Machine-learning estimates, not calculations

estimated HSE gives Co at an interstitial site paired with H at an interstitial site (Coᵢ–Hᵢ) in 4H-carborundum a binding energy Eb (positive if bound) for Fermi level at the valence band maximum of -0.47 eV. ML-r²SCAN predicts that V_Hf-mediated Y_Hf diffusion in polar orthorhombic hafnium dioxide in Pca2₁ (q=-5) has a migration barrier of 2.68 eV.